Machine-learning estimates, not calculations

crystal & method & remark & ideal work of separation (W$_{sep}$) [J/m2] \\
\hline
hexagonal Ru (10-10)/rhombohedral Sb (0001) stack & ML-estimated r²SCAN+rVV10 & - & 2.86 \\
cubic HoTe (100)/cubic PdSb$_2$ (100) stack & ML-estimated r²SCAN+rVV10 & - & 1.13 \\
tetragonal Sn (110)/rhombohedral Ni$_3$S$_2$ (21-31) stack & ML-estimated r²SCAN+rVV10 & - & 1.07 \\
tetragonal Ti$_4$O$_5$ (101)/tetragonal Ta$_2$Si (211) stack & ML-estimated r²SCAN+rVV10 & - & 3.74 \\
cubic LiF (100)/tetragonal InGaSb$_2$ (001) [zincblende (100)] stack & ML-estimated r²SCAN+rVV10 & - & 0.29 \\
cubic SnTe (111)/tetragonal Ca$_4$As$_2$O (101) stack & ML-estimated r²SCAN+rVV10 & - & 1.05 \\
W (100) (Im-3m)/hexagonal GaS (0001) stack & ML-estimated r²SCAN+rVV10 & this method failed a lab check: work of separation & 1.6 \\
cubic NdSe (100)/monoclinic TlAsS$_2$ (001) stack & ML-estimated r²SCAN+rVV10 & this method failed a lab check: work of separation & 1.1 \\
hexagonal C (0001)/hexagonal BaAg$_5$ (11-21) stack & ML-estimated r²SCAN+rVV10 & - & 0.5 \\
I4/mmm Hf3Te2(001) on P42/nmc HfO2(100) & ML-estimated r²SCAN+rVV10 & this method failed a lab check: work of separation & 0.45 \\
Fm-3m Co2MnSi(110) on P21212 Pd7Se4(100) & ML-estimated r²SCAN+rVV10 & - & 2.79 \\
cubic Nb$_3$Te (100)/cubic GeTe (100) stack & ML-estimated r²SCAN+rVV10 & this method failed a lab check: work of separation & 2.5 \\
tetragonal RuIn$_3$ (001)/orthorhombic K$_2$PtS$_2$ (001) stack & ML-estimated r²SCAN+rVV10 & - & 0.83 \\
Fm-3m Pd(100) on I41/amd ZrSiO4(100) & ML-estimated r²SCAN+rVV10 & this method failed a lab check: work of separation & 1.03 \\
cubic TiIr$_3$ (110)/orthorhombic Ta$_5$B$_6$ (010) stack & ML-estimated r²SCAN+rVV10 & - & 5.83 \\
cubic LaSb (100)/cubic Mo$_3$Al$_2$C (110) stack & ML-estimated r²SCAN+rVV10 & - & 1.95 \\
hexagonal Ru (10-11)/cubic ZnSe (110) stack & ML-estimated r²SCAN+rVV10 & this method failed a lab check: work of separation & 2.13 \\
hexagonal SrPd$_5$ (11-21)/tetragonal Sr$_2$ZnN$_2$ (110) stack & ML-estimated r²SCAN+rVV10 & this method failed a lab check: work of separation & 1.62 \\
Fm-3m TiC(100) on C2/m Zn2V2O7(021) & ML-estimated r²SCAN+rVV10 & this method failed a lab check: work of separation & 0.72 \\
hexagonal Co (10-10)/cubic TaC (100) stack & ML-estimated r²SCAN+rVV10 & - & 2.78 \\
orthorhombic HfSi (001)/cubic Gd$_2$Ti$_2$O$_7$ (100) stack & ML-estimated r²SCAN+rVV10 & this method failed a lab check: work of separation & 1.31 \\
cubic Ir$_3$Ge$_7$ (100)/cubic HfN (100) stack & ML-estimated r²SCAN+rVV10 & - & 2.2 \\
orthorhombic V$_3$B$_4$ (001)/cubic BN (110) stack & ML-estimated r²SCAN+rVV10 & this method failed a lab check: work of separation & 2.43 \\
cubic Ag (100)/hexagonal Sc$_5$Ge$_3$ (10-10) stack & ML-estimated r²SCAN+rVV10 & - & 2.3 \\